{"formula": "V5Si6Rh5", "sg": "Cmmm, no. 65", "xc": "ML-r2SCAN meta-GGA", "formation energy from the elements [eV per atom]": -0.66}
{"formula": "rubidium manganese protactinium sulfide RbMnPaS3", "sg": "Cmcm, no. 63", "case": "(0 1 0) face", "xc": "ML-r2SCAN meta-GGA", "specific surface energy [J m⁻²]": 0.29}
{"formula": "junction between BaSnO3 and PbZrxTi1−xO3 (x = 0.5), (001) orientation, at the in-plane lattice constant of KTaO3", "xc": "an ML model of a dielectric-dependent hybrid + spin-orbit coupling", "remark": "this method failed a lab check", "valence band step from PbZr0.5Ti0.5O3 to BaSnO3 [eV]": -1.58}
{"formula": "ScHfNi2 intermetallic", "sg": "Fm-3m, no. 225", "xc": "ML-r2SCAN meta-GGA", "ρ(300 K) [μΩ cm]": 19.1}
{"formula": "K3SbTe2Se4S", "sg": "P1, no. 1", "xc": "ML-r²SCAN+rVV10", "remark": "without LO-TO splitting", "ω_max(Γ) [cm^-1]": 319}
{"formula": "lanthanum zinc germanide La2Zn3Ge", "sg": "Pmc2_1, no. 26", "case": "neutral lanthanum monovacancy (V_La), La-rich chemical potentials", "xc": "ML-r2SCAN meta-GGA", "energy of formation [eV]": 3.03}
{"formula": "B3 MgS", "case": "lithium substituting for magnesium (Li_Mg), growth conditions giving the lowest defect formation energy", "xc": "ML-r²SCAN with HSE06 band edges", "remark": "further charges may be stable", "formation energy with the Fermi level at midgap [eV]": 0.29}
{"formula": "barium erbium silver sulfide BaErAgS3", "sg": "C2/m, no. 12", "xc": "ML-r2SCAN meta-GGA", "r2SCAN high-frequency relative permittivity": 6.05}
{"formula": "Ba3GeO5", "sg": "P4/ncc, no. 130", "xc": "ML-HSE06 hybrid DFT", "high-frequency dielectric constant ε∞": 3.41}
{"formula": "manganese gold boride Mn11Au6B", "sg": "P-3, no. 147", "case": "(0001) face", "xc": "an ML model of the study of adsorption in HSE06 (starting from r²SCAN's structures)", "hybrid-DFT (HSE06) adsorption energy for *N [eV]": -0.06}
{"formula": "amorphous Zr45Al40Ni9P6 oxide", "xc": "ML-r²SCAN+rVV10", "remark": "a learned potential made the glass", "ρ [g/cm³]": 4.44}
{"formula": "cesium aluminum tungsten oxide Cs8AlWO6", "sg": "Imm2, no. 44", "xc": "ML-r2SCAN meta-GGA", "free-carrier plasma frequency [eV]": 1.26}